Nb2O5–Al2O3 glass (87 mol% Nb2O5, 13 mol% Al2O3)
functional: ML-r2SCAN+rVV10
remark: a learned potential made the glass
formation energy: -2.87 eV atom⁻¹

Al27In24Sb49 glass (at.%)
functional: ML-r2SCAN+rVV10
remark: a learned potential made the glass
formation energy: -0.13 eV atom⁻¹

Sn14Ge15Te57Se14 glass (at.%)
functional: ML-r2SCAN+rVV10
remark: a learned potential made the glass
formation energy: -0.04 eV atom⁻¹

In2O3–TeO2–SnO2 glass (37 mol% In2O3, 43.8 mol% TeO2, 19.2 mol% SnO2)
functional: ML-r2SCAN+rVV10
remark: a learned potential made the glass
formation energy: -1.64 eV atom⁻¹

amorphous Sb41S59
functional: ML-r2SCAN+rVV10
remark: a learned potential made the glass
formation energy: -0.19 eV atom⁻¹

SiO2–HfO2–Y2O3 glass (68.9 mol% SiO2, 21.9 mol% HfO2, 9.3 mol% Y2O3)
functional: ML-r2SCAN+rVV10
remark: a learned potential made the glass
formation energy: -3.25 eV atom⁻¹

amorphous Si64Sn5Te31
functional: ML-r2SCAN+rVV10
remark: a learned potential made the glass
formation energy: 0.11 eV atom⁻¹

amorphous La47Si24Ca23Ti6 oxide
functional: ML-r2SCAN+rVV10
remark: a learned potential made the glass
formation energy: -3.49 eV atom⁻¹

non-crystalline Mg57Cu32Sn11 (at.%)
functional: ML-r²SCAN
remark: a learned potential made the glass
formation energy: 0.01 eV atom⁻¹

amorphous Ta42Ti27Te26Nb5 oxide
functional: ML-r2SCAN+rVV10
remark: a learned potential made the glass
formation energy: -2.62 eV atom⁻¹

SnO2–Al2O3 glass (67.5 mol% SnO2, 32.5 mol% Al2O3)
functional: ML-r2SCAN+rVV10
remark: a learned potential made the glass
formation energy: -2.38 eV atom⁻¹

amorphous B57H18Al25 at 2.270 g/cm³
functional: ML-r2SCAN+rVV10
remark: a learned potential made the glass
formation energy: 0.08 eV atom⁻¹

Ge5As10Sb4Te81 glass (at.%)
functional: ML-r2SCAN+rVV10
remark: a learned potential made the glass
formation energy: 0.11 eV atom⁻¹

amorphous Y64Ti36 oxide
functional: ML-r2SCAN+rVV10
remark: a learned potential made the glass
formation energy: -3.70 eV atom⁻¹

amorphous Al54Si46 oxynitride with 47% N
functional: ML-r2SCAN+rVV10
remark: a learned potential made the glass
formation energy: -2.15 eV atom⁻¹

B16Te15Se69 glass (at.%)
functional: ML-r2SCAN+rVV10
remark: a learned potential made the glass
formation energy: -0.10 eV atom⁻¹